Estimates from a network trained on simulations (not first-principles results).

[ML-DFT (r2SCAN)] rhombohedral W3ScMg2Se8 (No. 166): shear modulus = 26.5 GPa
[ML-r²SCAN with HSE06 band edges] monoclinic Mn2Ho3LiO8F2 (No. 15), oxygen antisite on the fluorine site (remark: further charges may be stable; 4f levels left out): transition level above valence band (0/-1) = 1.15 eV
[ML-r²SCAN+rVV10] amorphous In0.51Zn0.31W0.18O1.62 (remark: a learned potential made the glass): formation energy = -1.85 eV/atom
[ML-DFT (r2SCAN)] non-crystalline Zr67Ti15Ta14Si4 (remark: a learned potential made the glass): formation energy = 0.09 eV/atom